Estimates for ideal, clean interfaces

1. P63/mmc TaS2(0001) on Fd-3m YNi2(111): ML-r2SCAN+rVV10 work of interfacial separation 2.78 J/m²
2. LaRh2(111) (Fd-3m)/RbF(100) (Fm-3m): ML-r2SCAN+rVV10 (remark: this method failed a lab check: work of separation) work of interfacial separation 0.65 J/m²
3. Nb3Te4(10-10) (P63/m)/NbP(001) (I41md): ML-r2SCAN+rVV10 work of interfacial separation 2.49 J/m²
4. Ru(0001) (P63/mmc)/NaN3(11-20) (R-3m): ML-r2SCAN+rVV10 (remark: this method failed a lab check: work of separation) work of interfacial separation 0.69 J/m²